Neural-network predictions for known or invented materials.

Within ML-r²SCAN+rVV10, the (40-1) surface of monoclinic Cs3SiTe3 (C2/m, no. 12) is found to have an E_surf of 0.3 J/m².